Machine-learning estimates, not calculations

Formula & Theory & Remark & Result \\
\hline
Fm-3m YH2(111) on Cmcm Hf3AlN(010) & ML-predicted r2SCAN+rVV10 & - & interface separation energy 2.3 J m⁻² \\
AgCd₂GaS₄(100) [Pmn2₁] with a LaPd₃(100) [Pm-3m] overlayer & ML-predicted r2SCAN+rVV10 & this method failed a lab check: work of separation & interface separation energy 1.8 J m⁻² \\
P63/mmc Ti(0001) on Pm-3m BaNbO3(110) & ML-predicted r2SCAN+rVV10 & - & interface separation energy 3 J m⁻² \\
P63/mmc Mo2GaC(0001) on Fm-3m Cu(100) & ML-predicted r2SCAN+rVV10 & - & interface separation energy 4.4 J m⁻² \\
SnO₂(110) [P4₂/mnm] with a NdHg(110) [Pm-3m] overlayer & ML-predicted r2SCAN+rVV10 & this method failed a lab check: work of separation & interface separation energy 2.5 J m⁻² \\
P-3m1 SnS2(0001) on F-43m ScNiBi(110) & ML-predicted r2SCAN+rVV10 & - & interface separation energy 1 J m⁻² \\
Cu₃Au(111) on top of zircon-structured HfSiO₄(100) & ML-predicted r2SCAN+rVV10 & this method failed a lab check: a work of adhesion's change between two substrates & work of interfacial separation per unit area 0.8 J m⁻² \\
Hf₅Si₃(0001) [P6₃/mcm] with a CoPt(101) [P4/mmm] overlayer & ML-predicted r2SCAN+rVV10 & - & interface separation energy 3.9 J m⁻² \\
MgBr₂(0001) [P-3m1] with a Pt(111) [Fm-3m] overlayer & ML-predicted r2SCAN+rVV10 & this method failed a lab check: work of separation & interface separation energy 0.4 J m⁻² \\
TiRu(100) [Pm-3m] with an Yb(111) [Fm-3m] overlayer & ML-predicted r2SCAN+rVV10 & - & interface separation energy 3 J m⁻² \\